* barium selenide (Ba5Se4) (I4/m), neutral Se vacancy defect, at the Se-rich extreme: ML-r²SCAN defect formation enthalpy ΔH_f 5.0 eV
* glassy Ta–Ge–Se (10 at.% Ta, 14 at.% Ge and 76 at.% Se): ML-r2SCAN+rVV10 (remark: a learned potential made the glass) mass density 4.7 g/cm³
* glassy Si0.55La0.26Mg0.12B0.07Ox: ML-r²SCAN (remark: a learned potential made the glass) static relative permittivity 10
* Pd-Ir-In compound PdIr12In3 (P4/mmm): ML-r²SCAN free-carrier plasma frequency 4.2 eV
* Co-Zn-Ga compound Co3Zn2Ga3 (C2/m): ML-r2SCAN+rVV10 free-carrier plasma frequency 2.8 eV
* barium actinium aluminum selenide (BaAcAlSe4) (P21/m): ML-r2SCAN and r2SCAN+rVV10 high-frequency relative permittivity 5.7
* ScB12 on Si(001): ML-r²SCAN specific interfacial energy 1.5 J m-2
* GeLi2O4Sr (I-42m): ML-r²SCAN hole effective mass 2.7 m_e